Estimated by a model fitted to DFT

estimated HSE06 run on wurtzite AlN, arsenic atom occupying a nitrogen site next to a N_i interstitial finished: energy lowering upon pairing, As_N(0) + N_i(+1) → As_N–N_i(+1) = 0.78 eV
ML-estimated r2SCAN run on SiC (space group F-43m), Zn_C–V_C pair [+2], 3C finished: migration barrier = 5.31 eV
ML-estimated HSE06 run on bulk 2H-MoS2, complex of silver in place of one molybdenum atom and a hydrogen atom at an interstitial site finished: binding energy of the complex formed via Ag_Mo(-1) + H_i(+1) → Ag_Mo–H_i(0) = 1.02 eV
ML-HSE06 run on monoclinic HfO2 (space group P21/c), F interstitial beside Nb substituting for Hf (remark: shallow levels aren't counted) finished: ε(0/-1) − E_V = 3.97 eV
ML-predicted HSE06 run on rhombohedral LaAlO3, Ga on Al's site next to interstitial K finished: complex binding energy for total charge +1 = 0.1 eV
estimated HSE06 run on crystalline InGaZnO4, with Ga and Zn ordered in rows, Ga vacancy beside a K_Zn substitution (remark: shallow levels aren't counted) finished: E(0/-1) − E_VBM = 1.31 eV
surrogate HSE06 run on theta-Al2O3 (space group C2/m), Hf on Al's site next to Sr on Al's site (remark: shallow levels aren't counted) finished: +2/+1 charge-state transition energy above the VBM = 0.34 eV
estimated HSE06 run on zinc-blende AlAs, Fe on Al's site next to Zr on Al's site finished: binding energy at E_F = the valence band's top = 0.1 eV
ML-estimated HSE06 run on Si (space group Fd-3m), vacancy-assisted In on Si sites (with V_Si) carrying total charge -2, diamond-cubic finished: migration barrier = 2.19 eV
ML-predicted HSE06 run on bixbyite In2O3, As_O-Mg_In pair finished: charge-neutral pair binding energy = 2.18 eV
ML-predicted r2SCAN run on ZrN, Pt_Zr + V_Zr complex, rock-salt finished: migration barrier = 3.67 eV
surrogate HSE06 run on zinc-blende GaSb (space group F-43m), nearest-neighbor pair of hafnium on the gallium site and germanium at a gallium site (remark: shallow levels aren't counted) finished: +2/0 transition level relative to the CBM (downward) = 0.03 eV